Predictions of a model fitted to DFT for real and hypothetical materials (not first-principles results):

[ML-r2SCAN+U] Ge2H2O5 (space group C2/c): predicted VBM–CBM gap = 3.98 eV
[ML-DFT-r2SCAN] LaNiRhAl2 (space group P4/nmm): predicted VBM–CBM gap = 0.00 eV
[ML-DFT-r2SCAN] B5 Cu3 O9 (space group #71): predicted VBM–CBM gap = 1.50 eV
[ML-r2SCAN+U+rVV10] Ag1 Cl6 Fe1 Fr2 (space group #119): predicted VBM–CBM gap = 1.27 eV
[ML-r2SCAN+rVV10] C8H15Cl3N2O4 (space group #4): predicted VBM–CBM gap = 4.53 eV
[ML-DFT-r2SCAN] ScNiAl (space group Imma): predicted VBM–CBM gap = 0.00 eV
[ML-r2SCAN+rVV10] As1 B1 S3 Te1 (space group #160): predicted VBM–CBM gap = 0.28 eV
[ML-r2SCAN+U] O6 Ru1 Te3 (space group #65): predicted VBM–CBM gap = 0.23 eV